Machine-learning estimates, not calculations

Crystal & Theory & Remark & W$_{sep}$ [J/m2] \\
\hline
A15 W(110) on TaN(10$\bar{1}$0) (P$\bar{6}$2m) & ML-r²SCAN+rVV10 & - & 4.91 \\
monoclinic Ga$_{2}$O$_{3}$(100) on cubic RbH(100) & ML-r²SCAN+rVV10 & - & 0.67 \\
orthorhombic FeB(110) on rhombohedral PdCoO$_{2}$(0001) & ML-r²SCAN+rVV10 & - & 4.44 \\
orthorhombic Sc$_{2}$Se$_{3}$(001) on cubic CdSe(110) & ML-r²SCAN+rVV10 & - & 0.45 \\
Pm-3m ThRh3(111) on P-31c Ti6O(0001) & ML-r²SCAN+rVV10 & - & 5.08 \\
trigonal TiTe$_{2}$(0001) on trigonal Sb$_{2}$Te(0001) & ML-r²SCAN+rVV10 & - & 0.28 \\
P21212 Pd7Se4(010) on P6/mmm ThNi2(0001) & ML-r²SCAN+rVV10 & - & 3.26 \\
β-Co(111) on cubic Ca(111) & ML-r²SCAN+rVV10 & - & 2.57 \\
P-3m1 ZrTe2(0001) on I41/amd TaBO4(110) & ML-r²SCAN+rVV10 & this method failed a lab check: work of separation & 0.23 \\
Fe(110)/NiSi(011) (MnP type) interface & ML-r²SCAN+rVV10 & this method has passed no lab check, and failed one on pairs that react & 3.91 \\
tetragonal MnF$_{2}$(100) on rhombohedral KErTe$_{2}$(10$\bar{1}$4) & ML-r²SCAN+rVV10 & - & 0.69 \\
tetragonal NbP(001) on orthorhombic V$_{3}$B$_{4}$(110) & ML-r²SCAN+rVV10 & - & 4.6 \\
antifluorite Rh$_{2}$P(110) on cubic Li$_{2}$S(110) & ML-r²SCAN+rVV10 & this method failed a lab check: work of separation & 1.56 \\
tetragonal FeNi(001) on orthorhombic SrHfO$_{3}$(010) & ML-r²SCAN+rVV10 & this method failed a lab check: work of separation & 2.19 \\
Pm-3m Ba3SnO(110) on Fm-3m Cu(110) & ML-r²SCAN+rVV10 & - & 1.31 \\
I4/mcm Pt3Ge(112) on F-43m AlAs(110) & ML-r²SCAN+rVV10 & this method failed a lab check: work of separation & 1.98 \\